Machine-learning estimates for possibly hypothetical materials.

We ran ML-r2SCAN+rVV10 on orthorhombic InGaSn2S5 (space group Cmc21) (300 K) and found that its isotopically pure lattice thermal conductivity is 1.25 W m⁻¹ K⁻¹.
We ran ML-r2SCAN+U on orthorhombic nickel metasilicate (space group Pmmm) (300 K) and found that its isotopically pure lattice thermal conductivity is 14.4 W m⁻¹ K⁻¹.
We ran ML-DFT (r2SCAN) on orthorhombic SrCaScBiO6 (space group Pmm2) (300 K) and found that its isotopically pure lattice thermal conductivity is 3.15 W m⁻¹ K⁻¹.
When monoclinic BaPa2TaAgO9 (space group Cc) (300 K) is calculated with ML-DFT (r2SCAN), the isotopically pure lattice thermal conductivity is 1.35 W m⁻¹ K⁻¹.
When orthorhombic ThCuSiN4 (space group Pna21) (temperature: 300) is calculated with ML-DFT (r2SCAN), the isotropic average of the lattice thermal conductivity tensor at 300 K without isotopic disorder (phonon Boltzmann equation, r2SCAN meta-GGA) is 4.8 W m⁻¹ K⁻¹.
When orthorhombic Ge3SeTe2 (space group Cmc21) (300 K) is calculated with ML-r2SCAN+rVV10, the isotopically pure lattice thermal conductivity is 2.58 W m⁻¹ K⁻¹.
We ran ML-DFT (r2SCAN) on hexagonal CaCd2P2 (space group P63/mmc) and found that its isotropic average of the lattice thermal conductivity tensor at 300 K without isotopic disorder (phonon Boltzmann equation, r2SCAN meta-GGA) is 3.08 W m⁻¹ K⁻¹.
When hexagonal K3Ca3AlP4 (space group P63mc) (300 K) is calculated with ML-DFT (r2SCAN), the isotopically pure lattice thermal conductivity is 1.50 W m⁻¹ K⁻¹.